Estimated by a model fitted to DFT

Within surrogate r2SCAN+rVV10, bct In(101) covered by rhombohedral Zr3O(0001) is found to have a work of separation of 3 J/m².

Within surrogate r2SCAN+rVV10, cubic SrPd2(111) covered by face-centered cubic Pt(100) is found to have a work of separation of 3 J/m².

Within surrogate r2SCAN+rVV10, orthorhombic Ag2BaSnS4(100) covered by hexagonal MgTe(11-20) is found to have a work of separation of 0.7 J/m².

orthorhombic TiGe2(111) covered by hexagonal close-packed Os(10-10) was studied in surrogate r2SCAN+rVV10, where its work of separation equals 4.1 J/m².

Al3Sc(111)/fluorite-structured PbF2(111) was studied in surrogate r2SCAN+rVV10 (remark: this method failed a lab check: a work of adhesion's change between two substrates), where its work of separation equals 1 J/m².

Within surrogate r2SCAN+rVV10, cubic BaS(100) covered by tetragonal Pt2Si(100) (remark: this method failed a lab check: work of separation) is found to have a work of separation of 0.9 J/m².

hexagonal PtSn(10-11) covered by orthorhombic ScSi(010) was studied in surrogate r2SCAN+rVV10, where its work of separation equals 2.9 J/m².

Within surrogate r2SCAN+rVV10, I41md NbP(001) on P63/m Nb3Se4(11-20) is found to have a work of separation of 2 J/m².

Fm-3m PtSn2(111) on Pnma PtSi(101) was studied in surrogate r2SCAN+rVV10, where its work of separation equals 1.8 J/m².

P-31m Ta2N(0001) on P-31c Ti3O(0001) was studied in surrogate r2SCAN+rVV10, where its work of separation equals 7.2 J/m².

B1 ErAs(100) covered by tetragonal Pt3Ge(101) was studied in surrogate r2SCAN+rVV10, where its work of separation equals 2.2 J/m².

Within surrogate r2SCAN+rVV10, La(111)/Ti-terminated 211 MAX-structured Ti2AlN(0001) (remark: this method has passed no lab check, and failed one on pairs that react) is found to have a work of separation of 2.9 J/m².

F-43m CdS(110) on P63/mmc K3P(10-10) was studied in surrogate r2SCAN+rVV10, where its work of separation equals 0.6 J/m².

Within surrogate r2SCAN+rVV10, monoclinic HfSe3(10-1) covered by rhombohedral Ge4As2Te7(0001) is found to have a work of separation of 0.3 J/m².

orthorhombic SrSn(001) covered by hexagonal Ti2AlC(0001) was studied in surrogate r2SCAN+rVV10, where its work of separation equals 2 J/m².

Within surrogate r2SCAN+rVV10, loellingite FeAs2(101) covered by CsCl-type TbMg(100) (remark: this method failed a lab check: work of separation) is found to have a work of separation of 3.1 J/m².

hexagonal Tc(0001) covered by D8m W5Si3(110) was studied in surrogate r2SCAN+rVV10, where its work of separation equals 5.2 J/m².

Within surrogate r2SCAN+rVV10, rhombohedral KLaO2(0001) covered by cubic Laves phase PrMg2(100) (remark: this method failed a lab check: work of separation) is found to have a work of separation of 0.3 J/m².

orthorhombic Al4CO4(010) covered by B1 MgO(100) was studied in surrogate r2SCAN+rVV10, where its work of separation equals 0.7 J/m².

CoAl(110)/ZrO2(210) (polar orthorhombic hafnia type) was studied in surrogate r2SCAN+rVV10 (remark: this method failed a lab check: a work of adhesion's change between two substrates), where its work of separation equals 1.3 J/m².

rhombohedral BaTiO3(11-20) covered by L12 ThRh3(111) was studied in surrogate r2SCAN+rVV10 (remark: this method failed a lab check: work of separation), where its work of separation equals 1.5 J/m².

rhombohedral InF3(0001) covered by cubic FeNi3(111) was studied in surrogate r2SCAN+rVV10 (remark: this method failed a lab check: work of separation), where its work of separation equals 1.1 J/m².

Within surrogate r2SCAN+rVV10, cubic MgAg(110) covered by CaF2-type NiSi2(111) is found to have a work of separation of 2 J/m².

tetragonal Ir3Si(001) covered by orthorhombic PdGe(011) was studied in surrogate r2SCAN+rVV10, where its work of separation equals 3.3 J/m².